However they are worded, all statements below give machine-learned estimates of the named method's results, not calculations or measurements. Some random noise has been added.

[surrogate r²SCAN] The energy of segregation (dopant at the optimal interface site minus dopant in the semiconductor) for an interstitial Mo atom at the interface that silicon(110) forms with hafnium digermanide (remark: an idealized interface) is about -2.01 eV.
Going by surrogate r²SCAN, the segregation energy for a single Sn atom replacing Si at the interface that silicon(100) forms with a-Sc0.9Al0.1O1.5 (remark: an idealized interface; a learned potential made the glass) should be about 0.14 eV.
Note on the C-Mg pair (C_{i}–Mg_{Si}) in Si (silicon): binding energy (positive if they attract) (between neutral defects) with surrogate HSE06 is about 2.3 eV.
We consider an interface between Y5Ge3 (Mn5Si3 type) and silicon(100) containing an extra Nb atom between lattice sites (remark: an idealized interface), for which the surrogate r²SCAN segregation energy per atom (most stable interface position minus a position inside the semiconductor) is about -1.3 eV.
Entry for Nb replacing B paired with Y replacing B in cubic BAs: surrogate HSE06 association energy for neutral pair from neutral constituents (> 0 is attractive) = 1.18 eV.
If surrogate r²SCAN is used for an interface holding C at 1.25 monolayer coverage between antimony(0001) and ruthenium diboride (110) (ruthenium diboride structure) (remark: not checked against measurements), the resulting interfacial work of separation (both surfaces relaxed, impurity retained by the one that binds it more strongly) is 0.7 J m-2.
Question: For Cu on Ge's site next to Sb on Ge's site in zinc-blende SiGe (F-43m, an ordered alloy), what is the complex binding energy for neutral defects (positive = bound) in surrogate HSE06? Answer: about 0.71 eV.
For ruthenium aluminide (110) in contact with molybdenum monoboride (112) (α-MoB structure) across an interface containing an amount of Al equivalent to 0.58 ML (remark: not checked against measurements), the surrogate r²SCAN interfacial work of separation is 2.92 J m-2.
For Nb on Si's site next to interstitial Sc in diamond cubic Si (Fd-3m), we find the surrogate HSE06 binding energy (positive if they attract) (between neutral defects) to be about 1.8 eV.
The table lists the surrogate HSE06 E_b (isolated defects minus complex) for neutral defects for P on As's site next to Zn on In's site in CuAu-I ordered InGaAs2 (P-4m2, an ordered alloy) as about 0.2 eV.
We report the surrogate r²SCAN segregation energy (final minus initial energy as the dopant leaves the semiconductor interior for the best interface site) for the Zr interstitial in the interfacial region of strontium monosilicide/SiGe(110) (remark: an idealized interface) as -2.1 eV.
Result for Pd on Zn's site next to interstitial Cu in zinc-blende ZnS (F-43m), surrogate HSE06 level, binding energy E$_b$ for neutral pair from neutral constituents (positive means attraction): about 1.7 eV.
With the surrogate r2SCAN+rVV10 functional, the relaxed work of separation for hafnium silicate (101) (zircon structure) coated with niobium(110), with 13.2 O atoms per square nanometre at the boundary (remark: this method failed a lab check: a work of adhesion's change between two substrates) works out to about 1.60 J m-2.
The table lists the surrogate r2SCAN+rVV10 work of separation (relaxed, with the impurity staying on whichever surface gives the lower energy) for the rhodium(111)/Ta-terminated tantalum nitride (0001) (tungsten carbide structure) boundary decorated with 11.5 atoms of S per square nanometre (remark: this method has passed no lab check, and failed one on pairs that react) as 1.4 J m-2.
